Estimates, from a fitted model

Table. ML-estimated phononic thermal conductivity [W/(m K)].
BaBe2Sb2: 4.7
Bi$_{2}$Cd$_{2}$Ca: 1.0
TaGeSb: 7.9
CaCsBi: 1.1
BiSe$_{0.08}$S$_{0.92}$Br: 1.0
LuCuS: 4.5
NbSiMn$_{2}$ (Fm$\bar{3}$m, no. 225): 15
AlCoBi: 5.2